Task: estimate the ML-r2SCAN+rVV10 with HSE06 band edges result for 1L-Bi2Se3 supported on Mo(111) (remark: this method failed a lab check).
Answer: electron barrier -0.56 eV

Task: estimate the ML-r²SCAN result for Ir3Zn2Ga in Cmmm, #65.
Answer: bulk modulus 239 GPa

Task: estimate the ML-r2SCAN+rVV10 result for RbLaSnS4 in P21/m.
Answer: shear modulus 12.2 GPa

Q: What does ML-r2SCAN+U give for nickel sulfate in P-4m2, #115?
A: The mean electron mass is 11.4 electron masses.

Task: estimate the ML model of a dielectric-dependent hybrid with spin–orbit coupling result for the junction between BiAlxSc1−xO3 (x = 0.5) and LaAlxY1−xO3 (x = 0.25) on SrSn0.75Ti0.25O3(001) (remark: this method failed a lab check).
Answer: electron barrier from the first layer into the second 2.77 eV

Task: estimate the ML-DD-RSH-CAM result for the Cd_{S} defect in ordered Mg0.125Cd0.875S in F-43m, #216 (remark: further charges may be stable).
Answer: transition level above valence band (0/-1) 3.20 eV

Q: What does ML-HSE give for C4As4Se in P212121, #19?
A: The predicted band gap is 1.77 eV.

Q: What does an ML model of the study of adsorption in HSE06+D4 (starting from r2SCAN+rVV10's structures) give for the BaHf8NbGa26InO5(001) surface in I4mm, #107?
A: The adsorption energy of O by HSE06+D4 is 0.55 eV.

Task: estimate the ML-RPBE result for the MnHfN2(101) surface in I41/amd, #141.
Answer: adsorption energy of CO by RPBE -0.82 eV

Task: estimate the ML-r2SCAN+rVV10 result for Pm-3m FeRh(110) on Fm-3m Cu(111) (remark: this method failed a lab check).
Answer: work of separation 3.76 J/m²

Task: estimate the ML-r²SCAN result for Tl in Ag at 800 K.
Answer: free energy of segregation to grain boundaries -0.23 eV

Task: estimate the ML-r2SCAN+rVV10 result for δ-NbN(100) covered by rhombohedral NaYS2(10-14) (remark: this method failed a lab check).
Answer: work of separation 0.97 J/m²

Q: What does ML-r2SCAN+rVV10 give for the Re(0001)–YVO4(100) (zircon type) interface (remark: this method failed a lab check)?
A: The work of separation is 1.06 J/m².

Task: estimate the ML-r2SCAN+rVV10 result for NaTaMnGeS5 in Pm, #6.
Answer: energy of formation -0.98 eV per atom

Task: estimate the ML-r2SCAN, quasi-harmonic to first order result for RbCo2As2 in I4/mmm, #139.
Answer: mean linear thermal expansion at 300 K by r2SCAN 16.7 10⁻⁶/K

Q: What does ML-r2SCAN+rVV10 give for the MgScCu3TePt3(010) surface in Cm, #8?
A: The work function is 4.35 eV.

Task: estimate the ML-r²SCAN result for NbMoRu in P4/nmm.
Answer: plasma frequency 4.86 eV

Task: estimate the ML-r²SCAN result for Au with Be in solid solution (550 K).
Answer: free energy of segregation to grain boundaries -0.52 eV

Task: estimate the ML-r²SCAN result for MgTiN2 in Pna21, #33.
Answer: shear modulus 63 GPa

Task: estimate the ML-r²SCAN result for RbY2Au4 in I4/mmm, #139.
Answer: plasma frequency 3.71 eV

Task: estimate the ML-r2SCAN+rVV10 with HSE06 band edges result for cubic CaO(100) covered by monoclinic ScTaO4(010).
Answer: valence offset (film less substrate) -1.09 eV

Task: estimate the ML-r²SCAN result for Rb3AsCl2F12 in P1, #1.
Answer: hole mass 42 m_e

Task: estimate the ML-r2SCAN+rVV10 result for P63/mmc NiSb(10-11) on P-6m2 WC(10-10), fit 2 (remark: this method failed a lab check).
Answer: work of separation 3.16 J/m²

Task: estimate the ML-r2SCAN+U result for Na2ZnMn2O6 in C2/m, #12.
Answer: mean electron mass 2.64 electron masses

Q: What does ML-r²SCAN give for lead orthogermanate in Pna21, #33?
A: The electronic permittivity is 4.48.

Task: estimate the ML-r²SCAN result for Ca7La6Be3Al12O37 in P-1, #2.
Answer: shear modulus 92 GPa

Q: What does ML-HSE06 with spin–orbit coupling give for In0.375Al0.625As0.375Sb0.625/In0.5625Al0.4375As on GaSb(001) (remark: this method failed a lab check)?
A: The electron barrier from the first layer into the second is -0.58 eV.

Q: What does ML-r²SCAN give for the NiPd3ZnAg3(100) surface in P4/nmm, #129?
A: The work function is 4.47 eV.

Q: What does ML-r2SCAN+rVV10 with HSE06 band edges give for Ag(001) on Li3PO4(010) (lithiophosphate structure)?
A: The electron barrier is 4.30 eV.

Q: What does ML-r²SCAN give for the Hf2Ge3(10-11) surface in R-3, #148?
A: The work function is 4.37 eV.

Task: estimate the ML-r2SCAN+rVV10 with HSE06 band edges result for 1L-MoSi2N4 supported on Td-WTe2 (remark: this method failed a lab check).
Answer: electron barrier 0.95 eV

Task: estimate the ML-HSE06 with spin–orbit coupling result for the junction between InxAl1−xAs (x = 0.8125) and Zn0.5625Mg0.4375Se0.8125Te0.1875 on InP(001) (remark: this method failed a lab check).
Answer: hole barrier from the first layer into the second 0.91 eV